Surrogate-model predictions

Compound  Case  Method  Result
HfO2  Mn on interstitial sites with charge +1, monoclinic  ML-predicted r2SCAN  energy barrier for diffusion (excluding formation) 2.91 eV
zinc-blende SiC  La on C's site next to Mo on C's site  ML-HSE06  pair binding energy at total charge +3 0.26 eV